magnesium scandium tantalum selenide Mg2ScTaSe6 (#146)
functional: ML-r2SCAN
effective mass of electrons along the crystallographic c axis: 1.19 mₑ

Mg-Zr-Bi compound MgZr3Bi2 (#115)
functional: ML-r²SCAN+rVV10
rms electron group velocity at EF: 3.65 ×10⁵ m/s

AgY3Al8 (P3m1)
functional: ML-r2SCAN
E_coh: 4.07 eV/atom

Li-Ag-Sn compound Li3Ag4Sn4 (#71)
functional: ML-r2SCAN
density: 6.87 g/cm3

BaGeSnSe4 (P21/m)
functional: ML-r²SCAN+SOC
r2SCAN+SOC band gap: 1.54 eV

In0.125Al0.125Ga0.75As0.125P0.875/In0.25Al0.1875Ga0.5625As heterojunction grown on GaAs0.1875P0.8125(110)
functional: ML-HSE06+SOC
estimated Eg(In0.125Al0.125Ga0.75As0.125P0.875): 1.95 eV

VAsF8 (#11)
functional: ML-r²SCAN+rVV10
effective mass of electrons along the crystallographic c axis: 12.2 mₑ

Tl(0001) on BeAl2O4(100)
functional: ML-r²SCAN+rVV10
remark: this method failed a lab check
work of adhesion Wad (at most 2γ_metal): 0.91 J/m2

Sc2CoS (Cmcm)
functional: ML-r2SCAN
density: 4.33 g/cm3

ScMo2P2C (#123)
functional: ML-r2SCAN
volume-normalised absorption cross-section of a small spherical particle in water over 400–700 nm: 13.4 μm²/μm³

platinum silicide Pt3Si (#221)
functional: ML-r2SCAN
C12: 214 GPa

Fm-3m SrO(100) on P63mc AlN(10-10)
functional: ML-r²SCAN+rVV10 with HSE06 band edges
conduction band lineup (SrO measured from AlN): -1.78 eV

Rb15Li5Se6S4 (#42)
functional: ML-r²SCAN+SOC
spin splitting ΔCB: 0.0 meV

Y3Nb3ZnCuSn (#11)
functional: ML-r2SCAN
interband contribution to ε2 at 1.25 eV: 32.6

dicobalt arsenide (#62)
functional: ML-r2SCAN
C66: 69.4 GPa

scandium zirconium silicide Sc2Zr3Si3 (#193)
functional: ML-r2SCAN
density: 4.87 g/cm3

Ca2ZnSi2O7 (#8)
functional: ML-r²SCAN shifted to the HSE06 gap
refractive index in the long-wavelength limit: 1.66

thallium tantalum oxide Tl3TaO4 (#140)
functional: ML-HSE06
optical polarizability: 21.5 Å³ per formula unit

manganese tungsten oxide Mn2W2O7 (#2), for T = 300 K
functional: ML-r²SCAN+U
κL: 3.42 W/(m·K)

aluminum tin fluoride AlSnF7 (#152)
functional: ML-r²SCAN shifted to the HSE06 gap
589 nm refractive index: 1.45

C8F8IN3S (#2)
functional: ML-r²SCAN+rVV10
B/G: 2.38

tungsten nickel gallium oxide W2NiGaO6 (#146)
functional: ML-r²SCAN+U
slope of Eg versus pressure: 0 meV/GPa

La2Zn2IrAu11 (C2/m)
functional: ML-r2SCAN
net magnetic moment μ: 0.000 μ_B/atom

tantalum chromium silicide TaCr2Si6 (#191)
functional: ML-r2SCAN
maximum plasma frequency: 2.22 eV